Surrogate-model predictions

Crystal	Symmetry	Case	Theory	Remark	Result
monoclinic ZrO2	-	nearest-neighbour pair of a vacancy left by a missing O atom and a vacancy left by a missing Zr atom	ML-predicted HSE06	shallow levels aren't counted	ε(+1/0) measured down from the conduction band edge 3.62 eV
beta-Si3N4	P63/m	potassium atom occupying a silicon site beside a carbon atom occupying a silicon site	ML-predicted HSE06	shallow levels aren't counted	CBM-referenced depth of ε(-2/-3) 2.87 eV
alpha-quartz SiO2	P3221	interstitial Be next to interstitial F	estimated HSE06	shallow levels aren't counted	depth of the +1/-1 level below the CBM 1.57 eV
silicon	-	C at an interstitial site as a nearest neighbour of the V_Si defect	estimated HSE06	shallow levels aren't counted	energy of the 0/-1 transition below the conduction band bottom 0.21 eV